* Ca4As2Te (I-42d, #122): ML-r²SCAN+rVV10 and r²SCAN maximum longitudinal piezoelectric coefficient e33* 0.3 C/m2
* Ca2LaRhO6 (P21/c, #14): ML-r²SCAN+U shifted to the HSE06 gap index of refraction at 589 nm 2.3